At the ML-r²SCAN level, hexagonal CaLi2Zn3 (P6/mmm) shows a position of the lowest plasmon resonance of 10.4 eV.
At the ML-r²SCAN level, rhombohedral Y2ZnGe2 (R-3m) shows a stiffness coefficient c12 of 52 GPa.